About these data: all values are estimated by a machine-learned model of the named method and are neither calculated nor measured. Some random noise has been added.

According to ML-predicted r2SCAN, the segregation energy for the Mo3Si/Ge(111) interface with W at an interstitial site (remark: an idealized interface) equals -4.1 eV.
For reference, the ML-predicted r2SCAN interface segregation energy for a substitutional Al atom at the plane of contact between Nb3Sn (relaxed from COD 1523423) and Si(001) (remark: an idealized interface) is about -1.4 eV.
For an interface between YGe (CrB type) and Si(001) containing one vanadium atom in an interstitial position (remark: an idealized interface), ML-predicted r2SCAN gives the segregation energy (negative when the best interface site is more stable than a site inside the semiconductor) as -0.9 eV.
When the Au interstitial at the HfNi2Si2/Si(001) interface (remark: an idealized interface) is treated with ML-predicted r2SCAN, the energy of segregation (dopant at the optimal interface site minus dopant in the semiconductor) is -2.2 eV.
The bulk-to-interface transfer energy (dopant energy at the best interface site minus that in the semiconductor) for one Ga atom in place of a host Ge atom at the interface of Ni2Si on Ge(001) (remark: an idealized interface), according to ML-predicted r2SCAN, is -0.2 eV.
The ML-predicted r2SCAN prediction for the interfacial segregation energy (energy at the preferred interface site, taking the semiconductor interior as zero) of B at a site normally held by Si at the SiGe(110) face beneath a layer of Gd (remark: an idealized interface) is -0.7 eV.
Going by ML-predicted r2SCAN, the best-site segregation energy (interface minus semiconductor interior) for Sb occupying one Si site placed at the HfGe (FeB type)-on-Si(001) interface (remark: an idealized interface) should be -1.1 eV.
The ML-predicted r2SCAN data give the segregation energy for Ga occupying one Si site placed at the ScNi2Ga (relaxed from COD 1523490)-on-Si(111) interface (remark: an idealized interface) as -1.10 eV.
For reference, the ML-predicted r2SCAN minimum segregation energy (interface minus semiconductor interior, at the most favourable site) for an interstitial Na atom at the plane of contact between ZrAg and Si(001) (remark: an idealized interface) is -1.8 eV.
Based on ML-predicted r2SCAN, the segregation energy (energy change on moving the dopant from inside the semiconductor to its most stable interface site) for an interstitial Hf atom located at the SiGe(110)/Mo3Si (A15) boundary (remark: an idealized interface) is estimated at about -3.0 eV.
The segregation energy (negative when the best interface site is more stable than a site inside the semiconductor) for an extra Au atom between lattice sites at the plane of contact between Sb and Si(001) (remark: an idealized interface), according to ML-predicted r2SCAN, is about -2.5 eV.
The dopant segregation energy for Mo2C (ζ-Fe2N type) on SiGe(001) with Mg on a host lattice site at the interface (remark: an idealized interface), according to ML-predicted r2SCAN, is about -2.0 eV.
Method: ML-predicted r2SCAN; property: energy of segregation (dopant at the optimal interface site minus dopant in the semiconductor); structure: one Ge atom in place of a host Si atom placed at the PtTe2 (relaxed from COD 1537197)-on-Si(110) interface (remark: an idealized interface); value: 0.2 eV.
The value we adopt for the ML-predicted r2SCAN segregation energy (energy change on moving the dopant from inside the semiconductor to its most stable interface site) of N at an interstitial site in the interfacial region of Sb/SiGe(110) (remark: an idealized interface) is -0.5 eV.
The predicted minimum segregation energy (interface minus semiconductor interior, at the most favourable site) for the B_i defect at the interface of Be on Si(110) (remark: an idealized interface), using ML-predicted r2SCAN, is -3.34 eV.
Property: segregation energy (final minus initial energy as the dopant leaves the semiconductor interior for the best interface site); system: substitutional N on the Si site at the interface of ZrH on Si(110) (remark: an idealized interface); ML-predicted r2SCAN value: -3.3 eV.
